Estimates for ideal, clean interfaces

At the ML-estimated r2SCAN+rVV10 level, tetragonal Ba₂HfS₄(110) covered by C15 NdMg₂(110) (remark: this method failed a lab check: work of separation) shows a work of interfacial separation of 1.25 J/m².

According to ML-estimated r2SCAN+rVV10, tetragonal AlInP₂(001) [zincblende (100)] covered by monoclinic Gd₃BiO₃(100) has a work of interfacial separation of 0.98 J/m².

At the ML-estimated r2SCAN+rVV10 level, zinc-blende AlSb(100) covered by orthorhombic FeAl₃Si₂(100) (remark: this method failed a lab check: work of separation) shows a work of interfacial separation of 1.41 J/m².

According to ML-estimated r2SCAN+rVV10, Fm-3m Co2FeSi(110) on Cmcm LaRh(001) has a work of interfacial separation of 2.98 J/m².